Approximate values from a learned model for known or invented materials

[ML-DFT-r2SCAN] BiIrO6Sc (space group P312, trigonal) (remark: without LO-TO splitting): highest-frequency Γ mode without LO–TO splitting = 664 cm-1
[ML-r2SCAN and r2SCAN+rVV10] SrBr2·6H2O (space group P321, trigonal): ε_inf = 2.54
[ML-DFT-r2SCAN] IrS3Sn (space group R-3, rhombohedral) (remark: without LO-TO splitting): highest-frequency Γ mode without LO–TO splitting = 358 cm-1
[ML-DFT-r2SCAN] AuMg2(101) slab (space group Pnma, orthorhombic): surface energy = 0.93 J m⁻²
[ML-r2SCAN on a learned potential's paths] BaC2CdZr2 (space group R3m, rhombohedral), V_Cd migration, path: the easiest: migration barrier = 0.61 eV
[ML-DFT-r2SCAN] Ti4Nb4Al (space group P21/m): heat of formation = -0.07 eV/atom
[ML-r2SCAN+U and HSE06] In2O6SnZn (space group R3, rhombohedral): static dielectric constant = 13.1
[an ML model of a dielectric-dependent hybrid + spin-orbit coupling] interface of PbSnO3 with KNbO3, pseudomorphic on NdScO3(001) (remark: this method failed a lab check): conduction band offset of the second layer with respect to the first layer = -0.64 eV
[ML-r2SCAN+rVV10] Hf(0001)/W-terminated WC(0001) interface (remark: this method failed a lab check): work of separation W_sep = 4.78 J m⁻²
[ML-DFT-HSE06] Mg2(CH2O2N)(BO3) (space group Ama2, orthorhombic), V_H (remark: further charges may be stable): (0/+1) CTL above the VBM = 1.39 eV
[ML-HSE06 + spin-orbit coupling] Al0.75Ga0.25As/In0.5Al0.5As0.25P0.75 on InAs0.9375Sb0.0625(110) (remark: this method failed a lab check): conduction band offset of the second layer with respect to the first layer = -0.01 eV
[ML-r2SCAN+U] Ba2InMoO6 (space group R-3m, rhombohedral): estimated band gap = 1.17 eV
[ML-DFT-r2SCAN] MgIn2Br4 (space group P42/mbc), (201) surface: surface energy = 0.11 J m⁻²
[ML-r2SCAN+rVV10] ZrCN3H6Br3 (space group C2/c, monoclinic): heat of formation = -0.80 eV/atom
[ML-r2SCAN+rVV10 with HSE06 band edges] YAlO3(100)/LaGaO3(001) junction: valence band offset of the film with respect to the substrate = -0.35 eV
[ML-r2SCAN+rVV10 with HSE06 band edges] CaTe(100)/Ca3BN3(110) junction: valence band offset of the film with respect to the substrate = -0.41 eV
[ML-r2SCAN, quasi-harmonic to first order] cubic perovskite cesium strontium trifluoride: direction-averaged linear expansion coefficient α_L(300 K) computed with the r2SCAN functional = 20.2 ×10⁻⁶ K⁻¹
[ML-DFT-r2SCAN] Cs2Hf12Mo15 (space group C2/m, monoclinic): G = 33.8 GPa
[ML-DFT-r2SCAN] Zn6Sc2S9 (space group P-31m): estimated band gap = 1.75 eV
[ML-DFT-r2SCAN] fcc metallic silver, dilute Al impurity: enthalpy of solution from the pure element = -0.16 eV
[ML-DFT-r2SCAN] Mg4CrRh5 (space group P4/mmm): G = 68 GPa
[ML-DFT-r2SCAN] ZrIrBe (space group I41md): G = 44.6 GPa
[ML-DFT-r2SCAN] Ir8Pd3Ti (space group Cm, monoclinic): B_0 = 305 GPa
[ML-DFT-r2SCAN] Cr2Sc2Y (space group Cm, monoclinic): G = 27.7 GPa